# Values estimated by a neural network for known or invented materials (not first-principles results)

Mg6MnS8 [Fm-3m], (100) surface, from the bulk band edges by ML-r2SCAN+rVV10 -> ionization potential 5.82 eV
K2LiVO4 [Cmc21], at 300 K by ML-r²SCAN -> isotopically pure lattice thermal conductivity 1.00 W/(m K)
orthorhombic Ba$_2$RaWO$_6$ [Pnnm], (120) surface plane, from the bulk band edges by ML-r²SCAN -> ionization potential 4.94 eV
H in Cu at 700 K by ML-r²SCAN -> free energy of segregation to grain boundaries -0.20 eV
amorphous 73.9HfO$_2$-17.4TiO$_2$-8.7Al$_2$O$_3$ (mol%) by ML-r²SCAN (remark: a learned potential made the glass) -> static dielectric constant 18.8
orthorhombic Ag$_3$PS$_4$(010)/CaWS$_4$(001) (I4$_1$/a) interface by ML-r2SCAN+rVV10 with HSE06 band edges -> valence offset (film less substrate) 0.82 eV
amorphous 39.3SrO-37.1SnO$_2$-12.4B$_2$O$_3$-11.2SiO$_2$ (mol%) by ML-r2SCAN with HSE06's shift (remark: a learned potential made the glass; this method failed a lab check) -> predicted Tauc gap 3.87 eV
tetragonal NbP(103)/tetragonal HgCdTe$_2$(100) [zincblende (110)] interface by ML-r2SCAN+rVV10 (remark: this method failed a lab check) -> work of separation 0.82 J/m²
orthorhombic Na$_3$Al$_4$CuSeS$_3$ [Pnma], (101) surface plane by ML-r²SCAN -> ionization potential 3.68 eV
amorphous Ge$_{38}$Sn$_7$Te$_{34}$S$_{21}$ by ML-r2SCAN+rVV10 (remark: a learned potential made the glass) -> formation energy -0.07 eV/atom
R-3m YOF(01-12) on Pm-3m TiTc(110) by ML-r2SCAN+rVV10 (remark: this method failed a lab check) -> work of separation 1.49 J/m²
6H-SiC(0001) contacted by ZrNi$_3$ by ML-r2SCAN with HSE06 band edges (remark: this method failed a lab check) -> electron barrier 1.23 eV
amorphous Co$_{51}$B$_{26}$Hf$_{17}$Fe$_6$ by ML-r²SCAN (remark: a learned potential made the glass) -> formation energy -0.18 eV/atom
amorphous As$_{11}$Si$_{14}$Se$_{45}$Te$_{30}$ by an ML model of a learned potential -> density 4.26 g/cm³
tetragonal Li$_5$Ca$_{12}$Sn$_2$S$_5$ [I4/mcm] by ML-r²SCAN -> shear modulus 26.4 GPa
Ca2ZnWO6 [P21/c], O migration by the vacancy mechanism, charge: -2, path: the easiest by ML-r2SCAN on a learned potential's paths -> migration barrier 1.08 eV
I41md TaP(001) on P3221 CaIr2P2(10-10) by ML-r2SCAN+rVV10 with HSE06 band edges (remark: this method failed a lab check) -> electron barrier 0.48 eV
Sr3Cr2S6 [R-3c] by ML-r²SCAN (remark: without LO-TO splitting) -> highest zone-center phonon 346 cm-1
hexagonal Sr$_3$NiAg$_2$Al$_3$ [P$\bar{6}$2m] by ML-r²SCAN -> shear modulus 20.8 GPa
orthorhombic Ba$_3$Se$_2$S [Immm], (103) surface plane, from the bulk band edges by ML-r2SCAN+rVV10 -> ionization potential 4.59 eV
Th3RuAsO5 [P4/nmm], (103) surface by ML-r²SCAN -> work function 2.91 eV
trigonal Bi$_4$GeS$_4$ [P$\bar{3}$m1] by ML-r²SCAN -> mean linear thermal expansion at 300 K 18.1 ppm/K
GaP/AlAs heterojunction, strained to AlP$_{0.25}$Sb$_{0.75}$ (001) by ML-HSE06 + spin-orbit coupling (remark: this method failed a lab check) -> electron barrier from the first layer into the second 0.35 eV
cubic K$_2$O(110)/MgAl$_2$(111) (Fddd) interface by ML-r2SCAN+rVV10 with HSE06 band edges -> valence offset (film less substrate) -1.73 eV